Compound & Space group & System & Theory & Remark & Result \\
\hline
Ge2 Sn2 Sr3 & Immm & - & ML-DFT-r2SCAN & - & rigidity modulus 23 GPa \\
B2 Te3(101) & Fddd & - & an ML model of the study of adsorption in HSE06+D4 (starting from r2SCAN's structures) & - & HSE06+D4 adsorption energy of hydrogen 0.1 eV \\
hexagonal WSe₂(0001) covered by rock-salt PaN(111) & - & - & ML-r2SCAN+rVV10 & this method failed a lab check & interfacial work of separation 1.4 J/m² \\
ErS/SiGe(110) Schottky junction & - & - & ML-r2SCAN with HSE06 band edges & this method failed a lab check; 4f levels left out & electron Schottky barrier 1.0 eV \\
cubic SrS(100)/marcasite-type OsSb₂(110) & - & - & ML-r2SCAN+rVV10 with HSE06 band edges & - & valence band offset ΔEv (positive if lower in the substrate) -0.8 eV \\
As1 Mg1 Tl1(101̄) & P2₁/m & from the bulk band edges & ML-DFT-r2SCAN & - & valence band maximum below the vacuum level 3.9 eV \\
amorphous Hf₂₇.₆Sc₇.₂Si₃O₄₂.₃N₁₉.₉ & - & - & ML-r2SCAN+rVV10 & a learned potential made the glass & gravimetric density 8.4 g/cm3 \\
Cs2 O6 S1 W1(012) & Pnma & - & ML-DFT-r2SCAN & - & surface energy per unit area 0.2 J/m² \\
B4 O23 Sb4 Te2 & P1̄ & - & ML-r2SCAN+U & without LO-TO splitting & top zone-centre optical mode 1354 cm⁻¹ \\
Ga5 K1 O8 & F4̄3m & - & ML-DFT-HSE06 & - & estimated energy band gap 3.9 eV \\
Y5V2O12 & C2/m & (11-1) surface & ML-DFT-r2SCAN & - & surface energy per unit area 1.0 J/m² \\
amorphous aluminum-arsenic-selenium (68 at.% Al, 15 at.% As and 17 at.% Se) & - & - & ML-r2SCAN+rVV10 & a learned potential made the glass & E 69 GPa \\
cubic NbRuSb(110)/cubic ZrO₂(111) & - & - & ML-r2SCAN+rVV10 with HSE06 band edges & - & valence band offset ΔEv (positive if lower in the substrate) 3.3 eV \\
Pd3 Se8 Ta2 & Pbam & interstitial hydrogen (Hᵢ) & ML-DD-RSH-CAM & further charges may be stable & transition level ε(0/-) measured from the VBM 1.1 eV \\
GaP/In₀.₆₈₇₅Ga₀.₃₁₂₅As₀.₁₂₅P₀.₈₇₅ heterostructure, strained to GaAs₀.₃₇₅P₀.₆₂₅ (001) & - & - & ML-HSE06 + SOC & this method failed a lab check & valence band offset ΔEv (positive if lower in the second layer) -0.3 eV \\
Ba₀.₅Sr₀.₅Sn₀.₂₅Ge₀.₇₅O₃/SrTiₓGe₁₋ₓO₃ (x = 0.75) heterostructure, strained to Ba₀.₅Pb₀.₅TiO₃ (001) & - & - & an ML model of a dielectric-dependent hybrid + SOC & this method failed a lab check & conduction band offset ΔEc (positive if lower in the first layer) 1.7 eV \\
amorphous Hf51Ti38Mg11 oxide & - & - & ML-r2SCAN+rVV10 & a learned potential made the glass & gravimetric density 7.0 g/cm3 \\
Ga4 Hf4 Lu3 O20 Sc1 & Fmm2 & - & ML-DFT-r2SCAN & - & bulk modulus B0 187 GPa \\
Be3 O4 Zn1 & P1 & - & ML-DFT-HSE06 & - & estimated energy band gap 6.2 eV \\
Al10Sb3P3S6 & Fdd2 & (100) surface & ML-DFT-r2SCAN & - & surface energy per unit area 0.7 J/m² \\
amorphous Ge83Cu17 oxide & - & - & ML-r2SCAN+rVV10 & a learned potential made the glass & E 46 GPa \\
Rb3K2ReO6 & P63mc & - & ML-DFT-HSE06 & - & estimated energy band gap 3.6 eV \\
B2 Zr1 & Cmcm & migration of the boron interstitial, path: the easiest & ML-r2SCAN on a learned potential's paths & - & E_mig 1.0 eV \\
DyAg2Pt3 & P-3m1 & - & ML-DFT-r2SCAN & - & r2SCAN plasma frequency 4.6 eV \\
Fe(110) on top of YOF(0001) (rhombohedral oxyfluoride type) & - & - & ML-r2SCAN+rVV10 with HSE06 band edges & - & electron Schottky barrier 2.7 eV \\
orthorhombic Na₂PtO₂(011)/rhombohedral GeSb₂Te₄(0001) & - & - & ML-r2SCAN+rVV10 with HSE06 band edges & - & valence band offset ΔEv (positive if lower in the substrate) -0.3 eV \\
Cs2NaIn3F12 & Cmcm & - & ML-DFT-r2SCAN & - & conduction-band effective mass 0.6 m_e \\
InₓAl₁₋ₓN (x = 0.25)/In₀.₀₆₂₅Al₀.₈₁₂₅Ga₀.₁₂₅N heterostructure, strained to GaN (0001) & - & - & ML-HSE06 + SOC & this method failed a lab check & conduction band offset ΔEc (positive if lower in the first layer) 0.8 eV \\
amorphous Si₃₁.₆B₃.₁O₆₀.₁N₅.₂ & - & - & ML-DFT-r2SCAN & a learned potential made the glass & static dielectric constant ε0 4.0 \\
Au1 Y2 Zr1 & Pnma & - & ML-DFT-r2SCAN & - & rigidity modulus 29 GPa \\
Au4Cd & I4/m & (231) surface & ML-DFT-r2SCAN & - & work function Φ 4.8 eV \\
Ca1 La1 O6 Ti1 W1(101) & Pc & from the bulk band edges & ML-DFT-HSE06 & - & valence band maximum below the vacuum level 3.2 eV \\